Estimated by a model fitted to DFT

estimated HSE06 hybrid DFT gives a hydrogen interstitial defect next to a nickel interstitial defect (H_i–Ni_i) in cubic diamond (C) (remark: shallow levels aren't counted) an E(0/-) - E_VBM of 4.03 eV.
surrogate r2SCAN meta-GGA predicts that the indium–vacancy pair moving on the niobium sublattice in bcc Nb (#229) has a migration barrier of 1.04 eV.
ML-estimated HSE06 hybrid DFT predicts that P on O's site next to interstitial F in monoclinic HfO2 (P21/c) has a pairing energy (n-type limit, E_F = E_c, positive if bound) of 0.25 eV.
ML-predicted HSE06 hybrid DFT predicts that Ag on Ga's site next to Si on As's site in CuAu-I ordered InGaAs2 (P-4m2) (an ordered alloy) has a pairing energy (neutral pair from neutral constituents, positive if bound) of 0.43 eV.
ML-HSE06 hybrid DFT predicts that lithium replacing zirconium next to an iron interstitial defect (Li_Zr–Fe_i) in baddeleyite (O2Zr) has a pairing energy (Li_Zr[-] + Fe_i[3+] → (Li_Zr-Fe_i)[2+], positive if bound) of 2.06 eV.
estimated HSE06 hybrid DFT gives B on Sn's site next to W on Sn's site in α-SnO (P4/nmm) (remark: shallow levels aren't counted) an E(3+/+) - E_VBM of 0.01 eV.
ML-HSE06 hybrid DFT predicts that hafnium replacing gallium next to molybdenum replacing gallium (HfGa–MoGa) in wurtzite GaN (remark: shallow levels aren't counted) has an E(+/0) - E_VBM of 3.11 eV.
ML-r2SCAN meta-GGA gives diffusion of interstitial manganese in 4H-CSi (#186) (+2 charge state) a migration barrier of 2.85 eV.
ML-estimated HSE06 hybrid DFT gives lithium replacing germanium next to a lithium interstitial defect (Li_Ge–Li_i) in rutile GeO2 (remark: shallow levels aren't counted) an E(+/0) - E_VBM of 0.5 eV.
ML-predicted HSE06 hybrid DFT gives La on In's site next to interstitial O in bixbyite In2O3 (Ia-3) a pairing energy (La_In[0] + O_i[2-] → (La_In-O_i)[2-], positive if bound) of 0.63 eV.
surrogate HSE06 hybrid DFT predicts that nitrogen replacing oxygen next to yttrium replacing magnesium (NO–YMg) in B1 MgO (remark: shallow levels aren't counted) has an E(+/0) - E_VBM of 1.73 eV.
ML-predicted HSE06 hybrid DFT gives Be on Al's site next to Te on N's site in wurtzite AlN (P63mc) (remark: shallow levels aren't counted) an E(+/0) - E_VBM of 1.41 eV.